Estimates for ideal, clean interfaces

[ML-estimated r2SCAN+rVV10] hexagonal Hf(0001)/CaFe2O4-type SrIn2O4(100) interface (remark: this method failed a lab check: work of separation): work of separation = 4.51 J/m²
[ML-estimated r2SCAN+rVV10] TiC(001)/Zr(0001) interface (remark: this method has passed no lab check, and failed one on pairs that react): work of separation = 3.63 J/m²
[ML-estimated r2SCAN+rVV10] orthorhombic CoGe2(201)/tetragonal FePt(001) interface: work of separation = 3.82 J/m²
[ML-estimated r2SCAN+rVV10] B2 TiRe(100)/cubic AcH2(111) interface: work of separation = 2.61 J/m²